Estimated by a model fitted to DFT

## bcc Nb in No. 229, diffusion of the Al(Nb)-V(Nb) complex
ML-estimated DFT-r2SCAN results
migration barrier: 0.98 eV

## monoclinic HfO2 in No. 14, interstitial Fe (Fe(i)) diffusion, triply positive
ML-predicted DFT-r2SCAN results
migration barrier: 3.33 eV

## ZnSe in F-43m, Au migration by the interstitial mechanism, zinc-blende, charge +1
ML-predicted DFT-r2SCAN results
migration barrier: 0.45 eV

## YF3 in Pnma, Pd migration by the interstitial mechanism, orthorhombic, charge +2
ML-predicted DFT-HSE06 results
migration barrier: 1.79 eV

## bixbyite In2O3 in No. 206, interstitial Ni (Ni(i)) diffusion, triply positive
ML-estimated DFT-r2SCAN results
migration barrier: 1.12 eV

## zinc-blende AsB in No. 216, diffusion of the Mn(B)-V(B) complex, doubly positive
surrogate DFT-r2SCAN results
migration barrier: 3.85 eV

## orthorhombic N2OSi2 in No. 36, interstitial Al (Al(i)) diffusion, net charge 0
ML-estimated DFT-r2SCAN results
migration barrier: 1.04 eV

## β-Ga2O3 in No. 12, diffusion of the Se(O)-V(O) complex, net charge 0
ML-estimated DFT-r2SCAN results
migration barrier: 3.71 eV

## rhombohedral LiO3Ta in No. 161, interstitial vanadium diffusion, doubly positive
ML-estimated DFT-r2SCAN results
migration barrier: 2.37 eV

## Si3N4 in P63/m, B migration by the interstitial mechanism, β-phase, charge +3
estimated DFT-r2SCAN results
migration barrier: 0.74 eV

## rock-salt NTi in No. 225, diffusion of the Br(N)-V(N) complex
ML-predicted DFT-r2SCAN results
migration barrier: 3.49 eV

## wurtzite GaN in No. 186, interstitial Zr (Zr(i)) diffusion, net charge +4
ML-DFT-HSE06 results
migration barrier: 1.8 eV

## monoclinic O2Zr in No. 14, interstitial vanadium diffusion, net charge +5
surrogate DFT-HSE06 results
migration barrier: 1.92 eV

## diamond-cubic Ge in No. 227, interstitial Fe (Fe(i)) diffusion, triply positive
ML-estimated DFT-r2SCAN results
migration barrier: 0.61 eV

## garnet Al5O12Y3 in No. 230, interstitial As (As(i)) diffusion, singly negative
estimated DFT-HSE06 results
migration barrier: 0.68 eV

## InP in F-43m, He migration by the interstitial mechanism, zinc-blende, charge 0
ML-estimated DFT-r2SCAN results
migration barrier: 0.8 eV

## corundum Al2O3 in No. 167, diffusion of the Cd(Al)-V(Al) complex, triply negative
ML-predicted DFT-HSE06 results
migration barrier: 2.36 eV

## SnO2 in P42/mnm, vanadium migration by the interstitial mechanism, rutile, charge +5
ML-DFT-r2SCAN results
migration barrier: 0.69 eV

## zinc-blende AlAs in No. 216, diffusion of the N(As)-V(As) complex, singly negative
estimated DFT-r2SCAN results
migration barrier: 2.58 eV

## SiC in F-43m, Y migration by the vacancy mechanism, 3C, on Si's site, paired with a vacancy of Si, charge +3
ML-estimated DFT-HSE06 results
migration barrier: 5.96 eV

## zircon-type O4SiZr in No. 141, interstitial Sn (Sn(i)) diffusion, doubly positive
ML-DFT-r2SCAN results
migration barrier: 0.62 eV

## bixbyite O3Y2 in No. 206, diffusion of the Se(O)-V(O) complex, net charge 0
estimated DFT-r2SCAN results
migration barrier: 2.89 eV

## wurtzite OZn in No. 186, diffusion of the Nb(Zn)-V(Zn) complex, singly positive
ML-predicted DFT-HSE06 results
migration barrier: 1.73 eV

## ordered crystalline GaInO4Zn in No. 10, interstitial P (P(i)) diffusion, singly positive
estimated DFT-r2SCAN results
migration barrier: 1.11 eV

## rhombohedral FOY in No. 166, interstitial La (La(i)) diffusion, triply positive
ML-DFT-HSE06 results
migration barrier: 2.36 eV

## rock-salt MgO in No. 225, diffusion of the Se(O)-V(O) complex, doubly positive
estimated DFT-r2SCAN results
migration barrier: 2.91 eV

## tetragonal OSn in No. 129, interstitial Hf (Hf(i)) diffusion, triply positive
estimated DFT-r2SCAN results
migration barrier: 1.21 eV

## ordered ferroelectric HfO4Zr in No. 7, interstitial Cr (Cr(i)) diffusion, net charge 0
ML-DFT-r2SCAN results
migration barrier: 1.97 eV

## zinc-blende CdTe in No. 216, interstitial N (N(i)) diffusion, singly positive
ML-predicted DFT-r2SCAN results
migration barrier: 0.82 eV

## bulk 2H-MoS2 in No. 194, interstitial H (H(i)) diffusion, singly positive
estimated DFT-r2SCAN results
migration barrier: 0.37 eV

## Ru in P63/mmc, Na migration by the vacancy mechanism, hcp, on Ru's site, paired with a vacancy of Ru
surrogate DFT-r2SCAN results
migration barrier: 2.46 eV

## fcc Rh in No. 225, diffusion of the Re(Rh)-V(Rh) complex
estimated DFT-r2SCAN results
migration barrier: 2.01 eV